Surrogate-model predictions

At the ML-predicted HSE06 level, a complex of a Mg atom occupying an Al site and interstitial Cl in θ-Al2O3 (remark: shallow levels aren't counted) shows a ε(-1/-2) above the valence band maximum of 4.51 eV. At the ML-predicted HSE06 level, the nearest-neighbour pair of the Ag_B substitutional defect and the O interstitial in h-BN (space group P63/mmc) (remark: shallow levels aren't counted) shows a transition level above valence band (0/-1) of 1.79 eV. At the ML-HSE06 level, the Cu-on-Hf substitution as a nearest neighbour of a single Nb atom replacing Hf in monoclinic HfO2 (remark: shallow levels aren't counted) shows a ε(+2/+1) − E_V of 0.31 eV. According to ML-predicted HSE06, the V_Ga defect as a nearest neighbour of Sr occupying one Ga site in wurtzite GaN (remark: shallow levels aren't counted) has a transition level for -1/-2 relative to the VBM of 2.25 eV.